Crystal  Space group  Method  Formation energy from the elements [eV per atom]
monoclinic GaAg3SrSe4  C2/c, monoclinic  ML-r2SCAN  -0.78
monoclinic Cd3O2S  Cc, monoclinic  ML-r2SCAN  -1.04
Ni2CuSi2  Amm2  ML-r2SCAN  -0.33
rhombohedral Nb2AlNa3O6  R-3m, rhombohedral  ML-r2SCAN  -2.56
orthorhombic SnPdHo  Pnma, orthorhombic  ML-r2SCAN  -0.99
C8H10Cu2I3NO2  P-1  ML-r²SCAN+rVV10  -0.21
orthorhombic PbZnCs2  Cmcm, orthorhombic  ML-r²SCANh  -0.23
tetragonal HfLa  P4/mmm, tetragonal  ML-r2SCAN  0.18
Hf3Os2Sn2  I4/mmm  ML-r2SCAN  -0.43
triclinic Ag3BAsPO8  P1, triclinic  ML-r2SCAN  -1.47
GaCr3Se6  Amm2  ML-r2SCAN  -0.79
rhombohedral Ni9ZrHf2  R-3m, rhombohedral  ML-r2SCAN  -0.45
triclinic Y2BaSi2O7F2  P-1, triclinic  ML-r2SCAN  -3.64
orthorhombic SiIrIn  Pnma, orthorhombic  ML-r2SCAN  -0.42
triclinic Sn5Ba4B4As6O24  P1, triclinic  ML-r2SCAN  -2.08
monoclinic Au2PdSn3Rb2Se6S3  C2/m, monoclinic  ML-r²SCAN+rVV10  -0.60
ScNbO3  Pca21  ML-r²SCAN+rVV10  -3.32
triclinic Ga7Ba6O16  P-1, triclinic  ML-r2SCAN  -2.47
rhombohedral CoCu2P2  R-3m, rhombohedral  ML-r2SCAN  -0.15
Dy2Bi3  Pnna  ML-r2SCAN  -0.79
monoclinic W3Rb8O13  P2, monoclinic  ML-r2SCAN  -2.21
triclinic GaTlSi7Te12  P1, triclinic  ML-PBEsol  -0.08
KRbPb4C4O12F2  P-1  ML-r²SCAN+rVV10  -1.79
triclinic Bi2Zn14Be7O24  P-1, triclinic  ML-r2SCAN  -1.95